Estimated by a model fitted to DFT

{"compound": "β-Ga2O3", "system": "Cr at an interstitial site and substitutional Li on the Ga site on neighbouring sites", "method": "estimated HSE06", "remark": "shallow levels aren't counted", "0/-1 level relative to the VBM [eV]": 3.92}
{"compound": "Hf0.5Zr0.5O2 in hafnia's polar orthorhombic form, with Hf and Zr in alternate (001) planes", "system": "O monovacancy in the first coordination shell of the In_Hf substitutional defect", "method": "surrogate HSE06", "remark": "shallow levels aren't counted", "E(+2/+1) − E_VBM [eV]": 0.39}
{"compound": "diamond cubic Si", "system": "first-neighbour pair formed by one Co atom in an interstitial position and the F_Si substitutional defect", "method": "ML-HSE06", "remark": "shallow levels aren't counted", "+1/0 thermodynamic level (from VBM) [eV]": 0.33}
{"compound": "4H-SiC", "system": "Cl_i-Mn_i complex", "method": "surrogate HSE06", "remark": "shallow levels aren't counted", "+1/0 thermodynamic level (from VBM) [eV]": 2.28}